Estimated by a model fitted to DFT

Formula & Space group & System & Theory & Result \\
\hline
wurtzite GaN & - & Lu on Ga's site next to Mn on Ga's site & ML-predicted HSE06 & stabilization energy of the pair in Lu_Ga(0) + Mn_Ga(-1) → Lu_Ga–Mn_Ga(-1) 0.09 eV \\
rutile GeO2 & P42/mnm & complex of interstitial Cr and a Fe interstitial & ML-HSE06 & binding energy in the neutral charge state 1 eV \\
rock-salt MgO & - & first-neighbour pair formed by Ti at a site normally held by Mg and a single Re atom replacing Mg & ML-HSE06 & binding energy associated with Re_Mg(0) + Ti_Mg(+1) → Re_Mg–Ti_Mg(+1) 0.51 eV \\
monoclinic HfO2 & P21/c & Zr occupying one Hf site immediately neighbouring Nb substituting for Hf & ML-predicted HSE06 & binding energy associated with Nb_Hf(+1) + Zr_Hf(0) → Nb_Hf–Zr_Hf(+1) 0 eV \\
silicon & - & complex of phosphorus on the silicon site and an extra, interstitial hydrogen atom & ML-estimated HSE06 & complex binding energy for total charge 0 0.95 eV \\
Hf0.5Zr0.5O2 in hafnia's polar orthorhombic form, with Hf and Zr in alternate (001) planes & - & first-neighbour pair formed by the As-on-Hf substitution and Ti substituting for Hf & ML-HSE06 & binding energy with the Fermi level at mid-gap 0.3 eV \\
wurtzite AlN & - & nearest-neighbor pair of niobium replacing an aluminum atom and germanium in place of one aluminum atom & ML-estimated HSE06 & energy lowering upon pairing, Ge_Al(-1) + Nb_Al(0) → Ge_Al–Nb_Al(-1) 1.03 eV \\
h-BN & P63/mmc & V_B-F_i pair & surrogate HSE06 & binding energy (positive if they attract) (v_B(-2) + F_i(-1) → v_B–F_i(-3)) 0.08 eV \\
zinc blende Si$_{0.5}$Ge$_{0.5}$ & - & complex of B replacing Si and vanadium replacing Si, ordered arrangement of the alloy atoms & ML-HSE06 hybrid DFT & binding energy (positive if they attract) (Fermi level at mid-gap) 0.05 eV \\
α-quartz SiO2 & P3221 & B on Si's site next to interstitial Cu & ML-predicted HSE06 & defect-pair binding energy for B_Si(-1) + Cu_i(-1) → B_Si–Cu_i(-2) -0.35 eV \\
4H-SiC & - & complex of B substituting for Si and a Bi atom occupying a Si site & surrogate HSE06 & binding energy (positive if they attract) (B_Si(-1) + Bi_Si(+1) → B_Si–Bi_Si(0)) 0.75 eV \\
InGaZnO4 & P2/m & calcium substituting for indium paired with tantalum on the zinc site, an ordered alloy & ML-predicted HSE06 & reaction energy gain for Ca_In(-1) + Ta_Zn(+2) → Ca_In–Ta_Zn(+1) 0.71 eV \\
monoclinic ZrO2 & - & In_Zr substitutional defect next to Hf occupying one Zr site & estimated HSE06 & association energy for Hf_Zr(0) + In_Zr(-1) → Hf_Zr–In_Zr(-1) 0.01 eV \\
zinc-blende InP & - & interstitial F next to interstitial O & ML-HSE06 & pair binding energy at total charge -1 0.39 eV \\
alpha-Al2O3 & R-3c & substitutional Hf on the Al site and an interstitial N atom side by side & ML-estimated HSE06 & pair binding energy at total charge -1 1.05 eV \\
bulk 2H-WSe2 & - & Ga_Se-O_i pair & estimated HSE06 & binding energy with pair and constituents neutral 0.6 eV \\